Surrogate-model predictions

[estimated HSE06] C (space group Fd-3m), O on C's site next to interstitial Mn: equilibrium binding energy at the valence band's top = 0.18 eV
[ML-HSE06] silicon, H_Si-Cl_i complex: binding energy of the pair in charge state 0 = 1.55 eV
[ML-predicted HSE06] bixbyite In2O3, single K atom replacing In and Al occupying one In site on neighbouring sites: charge-neutral pair binding energy = 0.85 eV
[ML-HSE06] monoclinic HfO2 (space group P21/c), Y on Hf's site next to interstitial vanadium (V, which isn't a vacancy): pairing energy (neutral pair from neutral constituents, positive = bound) = 4 eV